Ni4PaDy3B16 in I-4m2; ML-r2SCAN; volume 9.73 Å³/atom
IrPtGe4 in C2/c; ML-r2SCAN; volume 17.4 Å³/atom